## CdSrNa$_2$Sb$_2$ (Pmc2$_1$, no. 26)
ML-r2SCAN + SOC results
valence spin splitting: 21.9 meV

## In$_2$Na$_2$SiS$_6$ (Cc, no. 9)
ML-r2SCAN + SOC results
valence spin splitting: 0.4 meV

## C$_{10}$H$_{10}$F$_2$O$_4$S$_2$ (P$\bar{1}$, no. 2)
ML-r2SCAN + SOC results
valence spin splitting: 0.0 meV

## Nb$_2$TaRbO$_8$ (Cmc2$_1$, no. 36)
ML-r2SCAN + SOC results
valence spin splitting: 0.8 meV